Estimated by a model fitted to DFT

Task: estimate the estimated r²SCAN result for V_C-mediated Li_C diffusion in 4H-SiC (2- charge state).
Answer: migration barrier 3.91 eV

Q: What does ML-HSE06 give for the Fe_i–Na_i pair in diamond cubic Si (remark: shallow levels aren't counted)?
A: The (+2/+1) thermodynamic transition level above the valence band edge is 0.33 eV.

Q: What does surrogate HSE06 give for the Ag_Ti–Fe_Sr pair in antiferrodistortive SrTiO3?
A: The pair binding energy (Ag_Ti⁻³ + Fe_Sr⁻¹ → (Ag_Ti-Fe_Sr)⁻⁴, positive means attraction) is -0.02 eV.

Q: What does ML-HSE06 give for the Nb_Hf–Se_O pair in monoclinic HfO2 in P21/c?
A: The pair binding energy (Nb_Hf⁺¹ + Se_O⁺⁶ → (Nb_Hf-Se_O)⁺⁷, positive means attraction) is -1.13 eV.

Q: What does ML-estimated HSE06 give for the Li_Zr–Sn_Zr pair in monoclinic ZrO2?
A: The pair binding energy (Fermi energy at the conduction band edge, positive means attraction) is -0.68 eV.

Q: What does ML-predicted HSE06 give for a fluorine dopant on a sulfur site complexed with a potassium dopant on a zinc site in zinc-blende SZn in F-43m (remark: shallow levels aren't counted)?
A: The (0/-2) thermodynamic transition level above the valence band edge is 3.1 eV.

Q: What does ML-predicted HSE06 give for C on S's site next to interstitial N in 2H-MoS2 in P63/mmc (remark: shallow levels aren't counted)?
A: The (+1/0) thermodynamic transition level above the valence band edge is 0.3 eV.

Task: estimate the ML-estimated HSE06 result for Cd on Ga's site next to a vacancy of As in zinc-blende GaAs in F-43m.
Answer: pair binding energy (Fermi energy at the conduction band edge, positive means attraction) 0.44 eV

Task: estimate the ML-estimated HSE06 result for the In_Cd–K_i pair in sphalerite-type CdTe.
Answer: pair binding energy (neutral pair from neutral constituents, positive means attraction) -0.27 eV

Q: What does surrogate HSE06 give for the Sr_Ga–Zn_Ga pair in CuAu-I ordered InGaAs2 (modeled as an ordered alloy) (remark: shallow levels aren't counted)?
A: The (0/-1) thermodynamic transition level above the valence band edge is 0.13 eV.

Q: What does ML-estimated HSE06 give for the Ca_La–Hf_Al pair in rhombohedral LaAlO3 in R-3c?
A: The pair binding energy (Fermi energy at mid-gap, positive means attraction) is 0.27 eV.

Task: estimate the ML-estimated HSE06 result for I on O's site next to interstitial Cr in HfZrO4 in Pc (an ordered alloy) (remark: shallow levels aren't counted).
Answer: (+5/+4) thermodynamic transition level above the valence band edge 1.07 eV